Surrogate-model predictions

- 4H-silicon carbide, B_{C}-Li_{C} pair: ML-estimated HSE06 complex binding energy (positive = bound) for (B_{C}-Li_{C})^{1-} formed from B_{C}^{1-} + Li_{C}^{0} 0.7 eV